Crystal; Space group; System; Theory; Remark; Result
amorphous C93N4W3 at 3.354 g/cm³; -; -; ML-r2SCAN+rVV10; a learned potential made the glass; Young's modulus 723 GPa
K2As2Se3S; P1; -; ML-r2SCAN+rVV10; -; hole mass 2.30 m_e
Mg-doped Cu at 700 K; -; -; ML-DFT-r2SCAN; -; free energy of segregation to grain boundaries -0.45 eV
CaPdF4; I4/mcm; at 300 K; ML-DFT-r2SCAN; -; isotopically pure lattice thermal conductivity 6.0 W/(m K)
ScHfPS; R3m; -; ML-DFT-r2SCAN; -; predicted band gap 0.00 eV
Na3SrHo3SiF18; R-3; -; ML-DFT-r2SCAN; -; static permittivity 8.3
CaPbCl4; I41/a; -; ML-r2SCAN+U+rVV10; -; energy of formation -2.07 eV/atom
Al; -; barium dissolved at low concentration; ML-DFT-r2SCAN; -; heat of solution from its element 3.25 eV
B11H10ClNO2P; P-1; -; ML-r2SCAN+rVV10; -; hole mass 12.2 m_e
GaP0.1875Sb0.8125/In0.25Al0.75P on Al0.0625Ga0.9375Sb(001); -; -; ML-HSE06 + SOC; this method failed a lab check; electron barrier from the first layer into the second -0.13 eV
DyMn2AlC; Cmcm; -; ML-DFT-r2SCAN; -; bulk modulus 98 GPa
I4/mmm In(101) on Cmce P(010); -; -; ML-r2SCAN+rVV10; this method failed a lab check; work of separation 0.53 J/m²
Na2ZnGeTe4; C2/c; (20-1) surface; ML-DFT-r2SCAN; -; ionization energy 4.76 eV
Rh(111) on CaTiO3(100) (orthorhombic perovskite structure); -; -; ML-r2SCAN+rVV10 with HSE06 band edges; -; electron barrier 0.44 eV
a-SiAlYON (16.8 at.% Si, 13.3 at.% Al, 9 at.% Y, 48.7 at.% O and 12.2 at.% N); -; -; ML-DFT-r2SCAN; a learned potential made the glass; formation energy -2.78 eV/atom
fcc Co (110)/scheelite CaWO4 (112) contact; -; -; ML-r2SCAN+rVV10 with HSE06 band edges; this method failed a lab check; electron barrier 1.12 eV
1L α-In2Se3 (tetrahedral In down)/Ga (010) interface; -; -; ML-r2SCAN+rVV10 with HSE06 band edges; this method failed a lab check; electron barrier 0.32 eV
Bi2ZrO5; Pnma; -; ML-DFT-r2SCAN; without LO-TO splitting; top optical phonon 658 cm-1
amorphous Y36Mg33Si31 oxide; -; -; an ML model of a learned potential; -; density 3.80 g/cm³
amorphous La31Zn29Ca24Si16 oxynitride with 17% N; -; -; ML-r2SCAN+rVV10; a learned potential made the glass; formation energy -2.67 eV/atom
tetragonal Nb3Si2 (110)/rock-salt MgO (100) contact, coincidence cell 2; -; -; ML-r2SCAN+rVV10 with HSE06 band edges; this method failed a lab check; electron barrier 2.64 eV
AlAsSb (Sb content 87.5%)–Hg0.6875Zn0.3125S0.0625Se0.5625Te0.375 heterointerface grown on GaSb(001); -; -; ML-HSE06 + SOC; this method failed a lab check; hole barrier from the first layer into the second 0.17 eV
NbB2 on SiGe(110); -; -; ML-r2SCAN with HSE06 band edges; this method failed a lab check; electron barrier 0.63 eV
CuHg2InS4; Pmn21; point defect Ce_In; ML-DFT-HSE06; further charges may be stable; transition level above valence band (+1/0) 0.31 eV
LaScO3–LaAl0.25Sc0.75O3 heterointerface grown on SrTiO3(001); -; -; an ML model of a dielectric-dependent hybrid + SOC; this method failed a lab check; hole barrier from the first layer into the second 0.00 eV
SrSi in contact with β-Ga2O3 (010); -; -; ML-r2SCAN with HSE06 band edges; this method failed a lab check; electron barrier 0.07 eV
K0.5Ag0.5Ta0.5Nb0.5O3–La0.5Y0.5Ga0.5Sc0.5O3 heterointerface grown on CaHf0.75Ge0.25O3(001); -; -; an ML model of a dielectric-dependent hybrid + SOC; this method failed a lab check; electron barrier from the first layer into the second 3.32 eV
amorphous Si20Se80; -; -; ML-DFT-r2SCAN; a learned potential made the glass; static dielectric constant 6.45
AlB2-type CaB2; -; -; ML-DFT-r2SCAN; without LO-TO splitting; top optical phonon 672 cm-1
Zr6GeBr12; R-3; (10-11) surface; ML-DFT-r2SCAN; -; adsorption energy of CO by r2SCAN -0.92 eV
CaSrSnC; I4/mmm; -; ML-DFT-r2SCAN; -; shear modulus 28.0 GPa
Mg3HfGa8; P4/nmm; -; ML-DFT-r2SCAN; -; plasma frequency 5.87 eV